Estimates, from a fitted model

Columns: ML-estimated transverse sound velocity [km/s]; ML-estimated indentation hardness [GPa]; ML-estimated bulk modulus B [gigapascals]; ML-estimated highest optical phonon frequency [cm⁻¹]
Ti(CoGe)6: 3.52 10.0 179 360
V2GaC: 4.26 6.0 191 680
Sr4Ga12Fe: 2.51 3.76 58 240
Be4Ge2WO11: 3.71 9.0 112 1100
AsCdRb: 1.88 1.70 28.7 180
CoSbSO: 2.52 4.06 58 620
tetragonal LiSbSeO (P4/nmm, #129): 1.99 1.56 39.7 600
Ru2P5: 4.73 14.0 182 520
Ce0.1Ti0.9: 2.76 3.24 90 280
Ti5Pd3: 2.70 3.70 153 310
Sr3CdAgSb3: 2.12 2.46 40.8 170
InNi2PZr2: 3.08 7.8 145 340
Ba0.92Sr0.08: 1.32 0.414 9.7 98
PO (phosphorus monoxide): 2.34 3.39 12.5 1000
Er0.4Ce0.6: 1.41 0.457 27.3 160
In4SnO7: 2.64 7.0 141 680